Machine-learning estimates, not calculations

[estimated hybrid DFT (HSE06)] ferroelectric orthorhombic HfO₂, scandium–tantalum complex (Sc_Hf–Ta_Hf): E_bind (E_F = E_v + E_g/2, > 0 is attractive) = 0.26 eV